Surrogate-model predictions

We ran ML-r²SCAN on Mn₄InBeC₂ [P6̄m2] and found that its bulk modulus B_0 is 145 GPa.
When Ni₂Si(210) covered by CuZn(110) is calculated with ML-r2SCAN+rVV10 (remark: this method failed a lab check), the work of separation is 3.19 J m-2.
When Cd₄V₂O₉ [P3̄c1] is calculated with ML-r²SCAN, the effective mass (holes) is 1.94 m_e.
We ran ML-HSE06 on SrMgNi(PO4)2 [P-1] and found that its high-frequency dielectric constant ε_∞ is 2.81.
We ran ML-r2SCAN+rVV10 on the (1-10) surface of Fr14Cs2TeSe7 [P1] and found that its IP is 2.46 eV.
When amorphous (SiO₂)₀.₇₇₃(B₂O₃)₀.₁₂₃(Al₂O₃)₀.₁₀₄ is calculated with ML-r²SCAN (remark: a learned potential made the glass), the zero-frequency dielectric constant is 4.09.
We ran ML-r²SCAN on amorphous (Al₂O₃)₀.₆₅₃(GeO₂)₀.₂₉₈(SnO₂)₀.₀₅ (remark: a learned potential made the glass) and found that its zero-frequency dielectric constant is 9.0.
When diffusion of interstitial Mg in CaZnMg [P6₃/mmc] (path: the easiest) is calculated with ML-r2SCAN+rVV10 on a learned potential's paths, the E_mig is 0.18 eV.